Nd16C2O23 (P1), (22-1) face; ML-DFT-r2SCAN; surface energy: 0.91 J/m²
Al(111) (Fm-3m)/MnTe(10-10) (P6_3/mmc) Schottky contact; ML-r²SCAN+rVV10 with HSE06 band edges (remark: this method failed a lab check); electron barrier: 0.64 eV